A fitted model's guesses for real and hypothetical materials

When BaYP2S8 [P42/mbc] is calculated with ML-r²SCAN+rVV10, the formation energy E_f calculated with spin–orbit coupling (SOC) is -1.20 eV per atom.